Machine-learning estimates, not calculations

Ta$_3$S$_2$(010) deposited on SrMg$_2$Bi$_2$(10-11) by estimated r2SCAN+rVV10 (remark: this method failed a lab check: work of separation) -> separation work 0.6 J/m^2
ScAs(100) deposited on PrPt$_2$(100) by estimated r2SCAN+rVV10 -> separation work 2.2 J/m^2
YScO$_3$(001) deposited on BaSiO$_3$(001) by estimated r2SCAN+rVV10 -> separation work 1.2 J/m^2
Sr$_2$Nb$_5$O$_9$(001) deposited on PbClF(001) by estimated r2SCAN+rVV10 (remark: this method failed a lab check: work of separation) -> separation work 1 J/m^2
R-3m LaCuO2(11-20) on R-3m RbLuO2(10-14) by estimated r2SCAN+rVV10 -> separation work 0.6 J/m^2
R-3m Bi3Se4(0001) on Fm-3m LaMg3(100) by estimated r2SCAN+rVV10 -> separation work 2.4 J/m^2
PdCoO$_2$(01-12) deposited on Pt(110) by estimated r2SCAN+rVV10 -> separation work 2.6 J/m^2
Ti$_3$O(10-11) deposited on SmRh(110) by estimated r2SCAN+rVV10 -> separation work 3.4 J/m^2
Fm-3m Ag(100) on Fm-3m YB12(111) by estimated r2SCAN+rVV10 -> separation work 2.4 J/m^2
Sn(100) on Sr-ended SrHfO3(010) (orthorhombic perovskite structure) by estimated r2SCAN+rVV10 (remark: this method failed a lab check: a work of adhesion's change between two substrates) -> ideal work of separation (W$_{sep}$) 0.7 J/m^2
P-3m1 Pr2O2S(0001) on Ibam Ba2ZnBi2(110) by estimated r2SCAN+rVV10 -> separation work 0.4 J/m^2
Ti$_2$InN(0001) deposited on CaF$_2$(110) by estimated r2SCAN+rVV10 (remark: this method failed a lab check: work of separation) -> separation work 0.8 J/m^2
P42/nmc ZrO2(001) on P21/c ZnAs2(100) by estimated r2SCAN+rVV10 -> separation work 0.4 J/m^2
Cu$_3$Au(111)/KMgF$_3$(110) (cubic perovskite structure) by estimated r2SCAN+rVV10 (remark: this method failed a lab check: a work of adhesion's change between two substrates) -> ideal work of separation (W$_{sep}$) 0.5 J/m^2
BaAg$_5$(10-10) deposited on PtTe$_2$(0001) by estimated r2SCAN+rVV10 -> separation work 1.1 J/m^2
LaNi$_2$(100) deposited on Ta$_2$GaC(0001) by estimated r2SCAN+rVV10 -> separation work 3.9 J/m^2
Mo(110) deposited on GeS(100) by estimated r2SCAN+rVV10 (remark: this method failed a lab check: work of separation) -> separation work 2.1 J/m^2
tetragonal MoO$_2$(100) deposited on Ca$_2$Al$_2$O$_5$(110) by estimated r2SCAN+rVV10 (remark: this method failed a lab check: work of separation) -> separation work 1.2 J/m^2
ZrRh$_3$(100) deposited on KErTe$_2$(0001) by estimated r2SCAN+rVV10 (remark: this method failed a lab check: work of separation) -> separation work 0.5 J/m^2
cubic TaN(100) deposited on PrMg(110) by estimated r2SCAN+rVV10 -> separation work 2.1 J/m^2
Im-3m V(100) on Amm2 BaTiO3(100) by estimated r2SCAN+rVV10 (remark: this method failed a lab check: work of separation) -> separation work 3.2 J/m^2
Mo$_5$Si$_3$(110) deposited on YZn(110) by estimated r2SCAN+rVV10 -> separation work 3.1 J/m^2
Pnma Ir2Si(001) on P-3m1 Ba5Ta4O15(0001) by estimated r2SCAN+rVV10 (remark: this method failed a lab check: work of separation) -> separation work 0.7 J/m^2
SrNb$_4$O$_6$(001) deposited on CoGe(110) by estimated r2SCAN+rVV10 -> separation work 1.5 J/m^2